Crystal, Space group, System, Functional, Remark, Result
cubic LaRu₂(111)/tetragonal ScVO₄(110) Schottky contact, -, -, ML-r2SCAN+rVV10 with HSE06 band edges, this method failed a lab check, electron barrier 0.38 eV
SrTi2O4, Cmcm, "Sr migration by the vacancy mechanism, charge: 2, path: the easiest", ML-r2SCAN+U on a learned potential's paths, -, migration barrier 1.89 eV